# Estimates from a network trained on simulations for materials that may not exist

The (10-14) surface of SrCa2LaIn4 (space group R-3m) was studied in ML-DFT (r2SCAN), where its surface energy equals 0.71 J/m2. Within ML-r²SCAN+D4, the (100) face of cadmium sulfide (CdS) (space group Pnma, #62) is found to have an ionization potential of 6.25 eV. Within ML-DFT (r2SCAN), Ca$_{4}$Al$_{6}$Zn$_{8}$In$_{3}$Fe$_{3}$ (space group P$\bar{4}$m2, #115) is found to have a formation energy of -0.19 eV/atom. NaVB4 (space group Pbam) was studied in ML-DFT (r2SCAN), where its formation energy equals -0.30 eV/atom.